Estimates for ideal, clean interfaces

Al(100)/Ir(110) interface | surrogate r2SCAN+rVV10 | work of separation: 5.48 J/m²
body-centered cubic W(100)/SiS2(010) interface | surrogate r2SCAN+rVV10 (remark: this method failed a lab check: work of separation) | work of separation: 2.31 J/m²
TaRu(101)/SrAs(10-10) interface | surrogate r2SCAN+rVV10 (remark: this method failed a lab check: work of separation) | work of separation: 2.13 J/m²
K2PtS2(001)/zinc-blende BN(100) interface | surrogate r2SCAN+rVV10 | work of separation: 0.89 J/m²